Formula & Symmetry & Case & Functional & Remark & Result \\
\hline
Ag4HfS4 & I-42m & - & ML-DFT-r2SCAN & - & conduction-band effective mass 0.31 m_0 \\
Na$_2$Sn$_2$O$_5$ & C2/m & - & ML-DFT-HSE06 & - & ion-clamped dielectric constant 3.14 \\
Cd4Hg6S5O5 & P2/c & Hg on S's site, in the growth that favours it most & ML-r²SCAN with HSE06 band edges & further charges may be stable & formation energy with the Fermi level at midgap 0.29 eV \\
amorphous HfSiO$_4$ covered by Sb$_3$Al & - & - & ML-DFT-r2SCAN & a learned potential made the glass; this method failed a lab check & effective work function (EWF) 4.21 eV \\
BiMgVO5 & P21/c & (001) surface & an ML model of the study of adsorption in HSE06+D4 (starting from r²SCAN's structures) & - & energy of adsorption of H$_2$O from the D4-corrected HSE06 hybrid functional -0.97 eV \\
Hf$_2$Zr$_2$VC$_4$N & P6$_3$/mmc & - & ML-DFT-r2SCAN & - & E$_{form}$ -1.12 eV atom⁻¹ \\
SiSe$_2$ & C2/c & (31$\bar{3}$) surface plane & ML-DFT-r2SCAN & - & ionization potential 5.99 eV \\
K$_3$Ce$_2$NpSe$_6$ & C2/m & - & ML-r²SCAN+rVV10 & - & predicted E$_{gap}$ 0.83 eV \\
Rb$_2$TiSb$_2$ & Ibam & - & ML-r²SCAN+rVV10 & without LO-TO splitting & highest phonon wavenumber at q = 0 (without LO–TO splitting) 291 cm^-1 \\
MgAl2SiN4 & Cmc21 & - & ML-DFT-r2SCAN & - & conduction-band effective mass 0.36 m_0 \\
Hf$_7$CoAs$_4$ & Pm & - & ML-DFT-r2SCAN & - & predicted E$_{gap}$ 0.00 eV \\
Ir alloyed with I (T = 700 K) & - & - & ML-DFT-r2SCAN & - & intergranular segregation free energy -1.78 eV \\
C₈H₇CoNO₅ & P-1 & neutral O vacancy (V_O), μ_O at the O-rich limit & ML-r²SCAN+rVV10 & - & E$_f$ 3.73 eV \\
Li$_4$Sr$_3$Ge$_2$N$_6$ & C2/m & - & ML-DFT-r2SCAN & - & ion-clamped dielectric constant 5.02 \\
amorphous HfO$_2$ covered by Be$_3$Zr & - & - & ML-DFT-r2SCAN & a learned potential made the glass; this method failed a lab check & effective work function (EWF) 3.56 eV \\
P6/mmm TaB2(10-11) on P4/mmm TiAlN2(001) [rock salt (100)] & - & - & ML-r²SCAN+rVV10 & this method failed a lab check & work of separation 2.46 J m⁻² \\
amorphous HfSiO$_4$ covered by Ti$_3$Fe & - & - & ML-DFT-r2SCAN & a learned potential made the glass & work of adhesion W$_{ad}$ for rigid separation 2.92 J m⁻² \\
a-SiO$_2$/a-HfO$_2$ interface with La–Nd oxide interlayer (cation ratio 75:25) & - & - & ML-DFT-r2SCAN & a learned potential made the glass; this method failed a lab check; the HfO2 is largely crystalline & V$_t$ shift -0.631 V \\
Mn$_6$O$_7$ & P$\bar{1}$ & ($\bar{2}$11) surface plane & an ML model of the study of adsorption in HSE06 (starting from r²SCAN's structures) & - & OH adsorption energy (HSE06) 0.26 eV \\
K2Pt4Sb2P & I-4m2 & (001) surface & ML-RPBE & - & oxygen adsorption energy calculated with the RPBE functional 0.37 eV \\
Li$_6$TaTe$_3$SeI$_3$ & R3 & - & ML-DFT-r2SCAN & - & modulus of rigidity 5.8 GPa \\
Ir$_3$O$_8$ & R$\bar{3}$ & (01$\bar{1}$5) surface plane & ML-DFT-r2SCAN & - & surface energy γ 1.24 J m⁻² \\
RuCu$_3$ & P$\bar{3}$m1 & - & ML-DFT-r2SCAN & - & electrical resistivity at 300 K 8.1 μΩ cm \\
Sc$_2$Ti$_2$B$_5$N$_3$O$_{10}$ & P2$_1$2$_1$2$_1$ & (001) surface plane, from the bulk band edges & ML-DFT-HSE06 & - & ionization potential 7.89 eV \\